Values estimated by a neural network for real and hypothetical materials (not simulated directly).

At the ML-r²SCAN+rVV10 level, ordered In₂Sn₀.₅Ge₀.₅Se₅ (P2₁, no. 4) shows an estimated VBM–CBM gap of 1.12 eV.
At the ML-GGA-PBEsol level, ZrVNiRh2 (Pnma) shows an estimated VBM–CBM gap of 0.00 eV.
According to ML-r²SCAN+rVV10, MgBi₁₀Te₂Pt₉ (R-3m, no. 166) has an estimated VBM–CBM gap of 0.00 eV.
According to ML-r²SCAN, Sr₂SmAl₃Ge₆ (P6₃/mmc, no. 194) (remark: 4f levels left out) has an estimated VBM–CBM gap of 0.00 eV.
At the ML-r²SCAN level, BiTa₆₃N₆₄ (Fm-3m, no. 225) shows an estimated VBM–CBM gap of 0.00 eV.
According to ML-r²SCAN, MgZr(BO3)2 (R-3) has an estimated VBM–CBM gap of 5.02 eV.
At the ML-r²SCAN+rVV10 level, Al₂AsSe (P4/mmm, no. 123) shows an estimated VBM–CBM gap of 0.00 eV.
At the ML-r²SCAN+rVV10 level, Ba₃BAsS₇ (Pnma, no. 62) shows an estimated VBM–CBM gap of 1.82 eV.
At the ML-r²SCAN+rVV10 level, ScP₁₅ (P-1, no. 2) shows an estimated VBM–CBM gap of 0.96 eV.
According to ML-r²SCAN+rVV10, Li₁₂Mn₂SN₂O₄ (Cc, no. 9) has an estimated VBM–CBM gap of 1.37 eV.
At the ML-MS2 level, Ca₂PuO₅ (C2/c, no. 15) shows an estimated VBM–CBM gap of 0.61 eV.
According to ML-r²SCAN+rVV10, CaTi2O5 (C2/c) has an estimated VBM–CBM gap of 2.96 eV.